Source of all values: a machine-learned model estimating the named method's output, not calculations or measurements. Some random noise has been added.

Question: For a Be_{Si}-Cr_{Si} pair in zinc-blende SiGe (ordered arrangement of the alloy atoms), what is the pair binding energy (neutral defects, energy released on pairing) in estimated HSE06? Answer: 0.5 eV.
In the estimated HSE06 description of Ni on Ge's site next to interstitial Ag in diamond-cubic Ge (Fd-3m), the pairing energy for neutral defects (positive if bound) is 1.5 eV.
Within the estimated r2SCAN+rVV10 approximation, the film-substrate work of separation (including relaxation, with the impurity remaining on the surface where it is more stable) for Rh(001) on AlF$_3$(10$\bar{1}$0) (rhombohedral trifluoride type) with a sheet density of 1.3e15 Si atoms per cm² between them (remark: this method failed a lab check: a work of adhesion's change between two substrates) takes the value 0.4 J/m².
In the case of Ba(110) on TaN-terminated Ta$_2$N(10$\bar{1}$1) (ε-Fe2N type) with 2.8 O atoms per square nanometre trapped beneath the film (remark: not checked against measurements), the impurity-modified work of separation from estimated r²SCAN is about 1.4 J/m².
Using estimated HSE06, we find that the pair binding energy for neutral defects (positive means attraction) for interstitial Ag next to interstitial vanadium in MgO (Fm-3m) is 2.7 eV.
The estimated r2SCAN+rVV10 data give the relaxed separation work (lower of the values for leaving the impurity on the film or on the substrate) for the Fe(110)-on-Ni$_2$Si(210) (Co2Si type) interface carrying S at 3/4 monolayer coverage (remark: this method has passed no lab check, and failed one on pairs that react) as 1.0 J/m².
When the Sr_Ge–Br_Ge center in α-Ge is treated with estimated HSE06, the pair binding energy (positive = bound) for neutral defects is about 3.1 eV.
The value we adopt for the estimated r²SCAN segregation energy per dopant atom of one Sb atom in place of a host Si atom at the ZrRh$_3$ (relaxed from COD 1539035)/Si(100) interface (remark: an idealized interface) is -1.0 eV.
Going by estimated HSE06, the pairing energy for neutral defects (> 0 is attractive) for Sc on Ga's site next to interstitial Ti in zinc-blende GaAs (F-43m) should be 0.6 eV.
[estimated HSE06] The binding energy (neutral defects, positive means attraction) for the W_Ge-W_Ge complex in zinc-blende Si0.5Ge0.5 (chemically ordered alloy) is 0.8 eV.
The estimated HSE06 number for the E_bind (neutral defects, positive = bound) of the complex formed by an Ag interstitial defect and As replacing O (Agᵢ–As(O)) in bromellite (BeO) is 5.95 eV.
